ML-r²SCAN with HSE06 band edges predicts that a Ge_As center in rhodium diarsenide [P2₁/c, No. 14] (remark: further charges may be stable) has an acceptor ionization energy (−/0) of 0.00 eV.
ML-r²SCAN gives Rh₃MgC(210) [Pm3̄m, No. 221] a surface energy per unit area of 2.13 J m-2.
ML-r²SCAN predicts that Er₃S₄(101̄0) [P6₃/m, No. 176] has an adsorption energy of OOH calculated with the r²SCAN functional of 1.18 eV.
ML-HSE06 gives CaSi₂O₅(100) [C2/c, No. 15] (from the bulk band edges) an ionization potential of 7.78 eV.
ML-r²SCAN gives a WC contact to ZnTe (001) an interfacial energy per unit area (γ_int) of 2.78 J m-2.
ML-HSE06 gives Sb on In's site in InF3 [R-3c] (remark: further charges may be stable) an acceptor ionization energy (−/0) of 6.05 eV.
ML-RPBE predicts that Zn₃Rh₂Sr(202̄1) [P6₃/mmc, No. 194] has a CO adsorption energy (RPBE) of -1.84 eV.
ML-HSE06 gives Mg₃₀GeSe₃₂ [Pm3̄m, No. 221] an estimated E_g of 1.16 eV.
ML-r²SCAN+rVV10 gives C₁₂H₁₀Br₂NNaO₅ [P1̄, No. 2] an effective mass of a hole (m*_h) of 8.1 m₀.
ML-HSE06 gives a Sb_Ge center in Mg₂Ge₂N₃P [C2, No. 5] (remark: further charges may be stable) a transition level ε(0/+) measured from the VBM of 2.69 eV.
ML-r²SCAN gives CeAl4 [Imma] a shear modulus of elasticity of 54 GPa.
ML-HSE06 predicts that Ga on Al's site in Sr2GaAlS5 [P1] (remark: further charges may be stable) has an acceptor ionization energy (−/0) of 3.03 eV.
ML-r²SCAN gives MnCoKTe₂ [Cc, No. 9] a ΔE_f of -0.60 eV atom⁻¹.
ML-r²SCAN and HSE06 gives Ga-1212 (GaCu₂YSr₂O₇) an optical permittivity ε_opt of 4.19.
ML-r²SCAN+rVV10 gives Pbcm PbO(100) on I4/mmm Bi2O2Se(112) (remark: this method failed a lab check) an ideal work of separation (W_sep) of 0.38 J m-2.
ML-r²SCAN with HSE06's shift predicts that non-crystalline Ge–Bi–O (19.5 at.% Ge, 16.6 at.% Bi and 63.9 at.% O) (remark: a learned potential made the glass; this method failed a lab check) has an estimated band gap energy by the Tauc method of 4.00 eV.
ML-r²SCAN gives TcPt₂O₆ [F222, No. 22] an average electron effective mass of 2.23 m₀.
ML-HSE06 gives Al₂GaBN₄ [P2₁, No. 4] an estimated E_g of 5.06 eV.
an ML model of a dielectric-dependent hybrid with spin–orbit coupling gives the β-Al₀.₇₅In₀.₅Ga₀.₇₅O₃/β-Al₁.₂₅In₀.₅Ga₀.₂₅O₃ heterojunction (substrate: β-Al₀.₂₅In₀.₂₅Ga₁.₅O₃(010)) (remark: this method failed a lab check) an E_v(β-Al₀.₇₅In₀.₅Ga₀.₇₅O₃) - E_v(β-Al₁.₂₅In₀.₅Ga₀.₂₅O₃) of 0.18 eV.
ML-r²SCAN predicts that the (10-11) surface of PdCu3Ag4 [P-31m] has an energy of hydrogen adsorption with the regularized-restored SCAN (r²SCAN) functional of -0.19 eV.
ML-r²SCAN predicts that largely disordered RhTl on amorphous HfO2 (remark: a learned potential made the glass; this method failed a lab check) has an effective work function (EWF) of 4.33 eV.
ML-r²SCAN with HSE06's shift gives non-crystalline Te–Ba–O (31 at.% Te, 3.4 at.% Ba and 65.5 at.% O) (remark: a learned potential made the glass; this method failed a lab check) an estimated band gap energy by the Tauc method of 3.57 eV.
ML-r²SCAN predicts that the (110) surface of ScWN3 [C2/c] has a surface energy per unit area of 1.22 J m-2.
ML-r²SCAN+rVV10 predicts that AlInZnS₃Se [P1, No. 1] (remark: without LO-TO splitting) has a highest optical phonon frequency at Γ of 437 cm-1.
ML-r²SCAN with HSE06 band edges gives a Cr_Si center in ZnSi₆P₂ [I4₁/amd, No. 141] (in the growth environment that most promotes this defect) (remark: further charges may be stable) a formation energy with the Fermi level at midgap of 2.30 eV.
ML-r²SCAN predicts that Ti₃Ni₂Ge₅Pt₆(211) [Pm3̄, No. 200] has a surface energy per unit area of 1.55 J m-2.
ML-r²SCAN predicts that non-crystalline In–Sn–Lu–O (25.9 at.% In, 9.5 at.% Sn, 2.7 at.% Lu and 61.9 at.% O) (remark: a learned potential made the glass) has a dielectric constant κ (static) of 15.9.
an ML model of a dielectric-dependent hybrid with spin–orbit coupling gives the β-Al₀.₂₅In₀.₂₅Ga₁.₅O₃/β-Ga₁.₂₅Al₀.₇₅O₃ heterojunction (substrate: β-In₀.₂₅Ga₁.₇₅O₃(010)) (remark: this method failed a lab check) an E_c(β-Al₀.₇₅Ga₁.₂₅O₃) - E_c(β-Al₀.₂₅In₀.₂₅Ga₁.₅O₃) of 0.70 eV.
ML-r²SCAN+rVV10 with HSE06 band edges gives a Ge (110) (Fd3̄m)/TiCoSb (110) (F4̄3m) junction an E_v(Ge) - E_v(TiCoSb) of 0.65 eV.
ML-r²SCAN+rVV10 with HSE06 band edges gives TiTc (100) (Pm3̄m) on top of Sr₃P₄ (110) (Fdd2) (remark: this method failed a lab check) an E_c − E_F at the interface of 0.46 eV.
ML-r²SCAN+rVV10 with HSE06 band edges gives Pm-3m RbMnF3(100) on Amm2 BaTiO3(100) an E_v(RbMnF₃) - E_v(BaTiO₃) of 0.12 eV.
ML-r²SCAN gives Cu₄Pt(131) [Fmmm, No. 69] a work function φ of 4.93 eV.